At the ML-r2SCAN level, LiMoSe2 (space group P-1, triclinic) shows an effective hole mass of 2.6 m_0.